Estimated by a model fitted to DFT

HfO2(010) [Pbca]/ZnGa2S4(100) [I-4] interface
functional: ML-estimated r²SCAN+rVV10
work of separation: 1.15 J/m²

Fm-3m Al(111) on Pbcn MgNb2O6(010)
functional: ML-estimated r²SCAN+rVV10
remark: this method failed a lab check: work of separation
work of separation: 1.14 J/m²

Er(10-10) [P63/mmc]/Gd3GaO6(110) [Cmc21] interface
functional: ML-estimated r²SCAN+rVV10
remark: this method failed a lab check: work of separation
work of separation: 2.56 J/m²

Pm-3m TmIn3(100) on Fm-3m Be2C(111)
functional: ML-estimated r²SCAN+rVV10
remark: this method failed a lab check: work of separation
work of separation: 1.08 J/m²

ZrS(001) [P4/nmm]/Nb2B3(010) [Cmcm] interface
functional: ML-estimated r²SCAN+rVV10
work of separation: 2.32 J/m²

P6/mmm HfB2(10-11) on Fm-3m TaN(100)
functional: ML-estimated r²SCAN+rVV10
work of separation: 3.15 J/m²

La2O3(0001) [P-3m1]/LaNbO4(110) [C2/c] interface
functional: ML-estimated r²SCAN+rVV10
work of separation: 1.1 J/m²

P21/c Pd7Se2(001) on P63/mmc Ta3AlC2(0001)
functional: ML-estimated r²SCAN+rVV10
work of separation: 3.95 J/m²